Estimates from a network trained on simulations (not first-principles results):

[ML-HSE06 with spin–orbit coupling] GaSb/Hg0.3125Cd0.6875Se heterostructure grown on InAs(001) (remark: this method failed a lab check): conduction band lineup (Hg0.3125Cd0.6875Se measured from GaSb) = -0.95 eV
[ML-HSE06 with spin–orbit coupling] In0.125Ga0.875As0.1875Sb0.8125/In0.0625Al0.9375Sb heterostructure grown on GaSb(001) (remark: this method failed a lab check): conduction band lineup (In0.0625Al0.9375Sb measured from In0.125Ga0.875As0.1875Sb0.8125) = 0.72 eV
[ML-HSE06 with spin–orbit coupling] In0.375Ga0.625As/In0.3125Al0.25Ga0.4375As heterostructure grown on InP(110) (remark: this method failed a lab check): conduction band lineup (In0.3125Al0.25Ga0.4375As measured from In0.375Ga0.625As) = 0.28 eV
[ML-HSE06 with spin–orbit coupling] Al0.75Ga0.25As/Cd0.125Zn0.875S heterostructure grown on InP(001) (remark: this method failed a lab check): conduction band lineup (Cd0.125Zn0.875S measured from Al0.75Ga0.25As) = -0.30 eV
[ML-HSE06 with spin–orbit coupling] In0.4375Al0.375Ga0.1875As0.9375P0.0625/GaAs heterostructure grown on GaAs(001) (remark: this method failed a lab check): conduction band lineup (GaAs measured from In0.4375Al0.375Ga0.1875As0.9375P0.0625) = -0.02 eV
[ML-HSE06 with spin–orbit coupling] AlP/In0.25Al0.625Ga0.125As0.3125Sb0.6875 heterostructure grown on GaAs(001) (remark: this method failed a lab check): conduction band lineup (In0.25Al0.625Ga0.125As0.3125Sb0.6875 measured from AlP) = 0.40 eV
[ML-HSE06 with spin–orbit coupling] Hg0.125Cd0.875S/Hg0.25Mg0.75Se on Hg0.25Mg0.75Se(001) (remark: this method failed a lab check): conduction band lineup (Hg0.25Mg0.75Se measured from Hg0.125Cd0.875S) = 0.49 eV
[ML-HSE06 with spin–orbit coupling] MgSe/Hg0.375Mg0.625S0.8125Te0.1875 heterostructure grown on InP(001) (remark: this method failed a lab check): conduction band lineup (Hg0.375Mg0.625S0.8125Te0.1875 measured from MgSe) = -1.08 eV
[ML-HSE06 with spin–orbit coupling] In0.125Ga0.875Sb/Si0.875Sn0.125 heterostructure grown on InAs0.4375P0.5625(001) (remark: this method failed a lab check): conduction band lineup (Si0.875Sn0.125 measured from In0.125Ga0.875Sb) = -0.69 eV
[ML-HSE06 with spin–orbit coupling] In0.5625Al0.4375Sb/GaSb on InP(001) (remark: this method failed a lab check): conduction band lineup (GaSb measured from In0.5625Al0.4375Sb) = 0.09 eV
[ML-HSE06 with spin–orbit coupling] InAs0.9375P0.0625/Al0.625Ga0.375Sb heterostructure grown on GaSb(110) (remark: this method failed a lab check): conduction band lineup (Al0.625Ga0.375Sb measured from InAs0.9375P0.0625) = 1.38 eV
[ML-HSE06 with spin–orbit coupling] Si0.34375Ge0.65625/Si heterostructure grown on Si0.25Ge0.75(110) (remark: this method failed a lab check): conduction band lineup (Si measured from Si0.34375Ge0.65625) = -0.42 eV
[ML-HSE06 with spin–orbit coupling] In0.3125Ga0.6875As0.4375P0.5625/GaAs0.625P0.375 heterostructure grown on GaAs(001) (remark: this method failed a lab check): conduction band lineup (GaAs0.625P0.375 measured from In0.3125Ga0.6875As0.4375P0.5625) = 0.18 eV
[ML-HSE06 with spin–orbit coupling] Zn0.5625Cd0.4375S/GaP0.5625Sb0.4375 heterostructure grown on ZnS0.8125Te0.1875(001) (remark: this method failed a lab check): conduction band lineup (GaP0.5625Sb0.4375 measured from Zn0.5625Cd0.4375S) = 0.32 eV
[ML-HSE06 with spin–orbit coupling] In0.625Al0.0625Ga0.3125As/Al0.25Ga0.75As0.5625Sb0.4375 heterostructure grown on In0.25Ga0.75As(001) (remark: this method failed a lab check): conduction band lineup (Al0.25Ga0.75As0.5625Sb0.4375 measured from In0.625Al0.0625Ga0.3125As) = 0.74 eV
[ML-HSE06 with spin–orbit coupling] GaAs/In0.875Ga0.125P heterostructure grown on GaP(001) (remark: this method failed a lab check): conduction band lineup (In0.875Ga0.125P measured from GaAs) = -0.33 eV
[ML-HSE06 with spin–orbit coupling] In0.1875Ga0.8125As/InAs0.0625P0.9375 heterostructure grown on Al0.0625Ga0.9375P(110) (remark: this method failed a lab check): conduction band lineup (InAs0.0625P0.9375 measured from In0.1875Ga0.8125As) = -0.23 eV
[ML-HSE06 with spin–orbit coupling] In0.0625Ga0.9375As/In0.375Ga0.625As0.25P0.75 heterostructure grown on In0.625Al0.375As(001) (remark: this method failed a lab check): conduction band lineup (In0.375Ga0.625As0.25P0.75 measured from In0.0625Ga0.9375As) = 0.26 eV
[ML-HSE06 with spin–orbit coupling] ZnS/In0.125Al0.0625Ga0.8125As0.1875P0.8125 heterostructure grown on GaAs(001) (remark: this method failed a lab check): conduction band lineup (In0.125Al0.0625Ga0.8125As0.1875P0.8125 measured from ZnS) = 0.08 eV
[ML-HSE06 with spin–orbit coupling] AlAs0.6875Sb0.3125/Ga0.875Al0.125As on GaAs(001) (remark: this method failed a lab check): conduction band lineup (Ga0.875Al0.125As measured from AlAs0.6875Sb0.3125) = 0.06 eV
[ML-HSE06 with spin–orbit coupling] Si0.65625Ge0.34375/Si0.3125Ge0.6875 heterostructure grown on Si0.09375Ge0.90625(001) (remark: this method failed a lab check): conduction band lineup (Si0.3125Ge0.6875 measured from Si0.65625Ge0.34375) = 0.34 eV
[ML-HSE06 with spin–orbit coupling] GaAs0.3125P0.6875/Al0.5Ga0.5P heterostructure grown on Ge(110) (remark: this method failed a lab check): conduction band lineup (Al0.5Ga0.5P measured from GaAs0.3125P0.6875) = -0.13 eV
[ML-HSE06 with spin–orbit coupling] Si/In0.5Al0.5P heterostructure grown on GaP0.625Sb0.375(001) (remark: this method failed a lab check): conduction band lineup (In0.5Al0.5P measured from Si) = 0.67 eV
[ML-HSE06 with spin–orbit coupling] In0.875Ga0.125As/AlAs0.375Sb0.625 heterostructure grown on InAs(110) (remark: this method failed a lab check): conduction band lineup (AlAs0.375Sb0.625 measured from In0.875Ga0.125As) = 1.29 eV